Neural-network predictions for known or invented materials.

ML-r2SCAN+rVV10 with HSE06 band edges gives NbP(001) (I4<sub>1</sub>md)/Sr<sub>3</sub>Ti<sub>2</sub>O<sub>7</sub>(001) (I4/mmm) (remark: this method failed a lab check) an electron barrier of 0.0 eV.